Machine-learning estimates, not calculations

ML-r2SCAN+rVV10 run on P63/mmc Zr(10-10) on Fm-3m Rb2SnCl6(100) (remark: this method failed a lab check: work of separation) finished: interfacial work of separation = 0.6 J/m^2
ML-r2SCAN+rVV10 run on tetragonal Co2B(101)/tetragonal Zr5Te4(110) interface finished: interfacial work of separation = 2.3 J/m^2
ML-r2SCAN+rVV10 run on tetragonal Cu2HgSiTe4(110)/tetragonal SrS2(112) interface finished: interfacial work of separation = 0.8 J/m^2
ML-r2SCAN+rVV10 run on Pm-3m LiTl(100) on F-43m CdSe(110) (remark: this method failed a lab check: work of separation) finished: interfacial work of separation = 0.9 J/m^2
ML-r2SCAN+rVV10 run on P-3m1 Zr5Te6(10-10) on P42/mbc PdSe(100) (remark: this method failed a lab check: work of separation) finished: interfacial work of separation = 1.4 J/m^2
ML-r2SCAN+rVV10 run on tetragonal SnO2(110)/tetragonal Bi2MgO6(110) interface finished: interfacial work of separation = 2.7 J/m^2
ML-r2SCAN+rVV10 run on rhombohedral Bi(0001)/tetragonal MgF2(100) interface (remark: this method failed a lab check: work of separation) finished: interfacial work of separation = 0.2 J/m^2
ML-r2SCAN+rVV10 run on tetragonal FePd(001)/cubic RuSi(100) interface (remark: this method failed a lab check: work of separation) finished: interfacial work of separation = 4.7 J/m^2
ML-r2SCAN+rVV10 run on Pnma Cr3C2(001) on P63/mmc Hf(0001) finished: interfacial work of separation = 4.7 J/m^2
ML-r2SCAN+rVV10 run on tetragonal Y2BiO2(101)/orthorhombic WTe2(001) interface finished: interfacial work of separation = 0.7 J/m^2
ML-r2SCAN+rVV10 run on hexagonal Ti(0001)/tetragonal Zr3GeO8(101) interface (remark: this method failed a lab check: work of separation) finished: interfacial work of separation = 3.6 J/m^2
ML-r2SCAN+rVV10 run on orthorhombic TlI(010)/hexagonal GaN(10-10) interface finished: interfacial work of separation = 0.8 J/m^2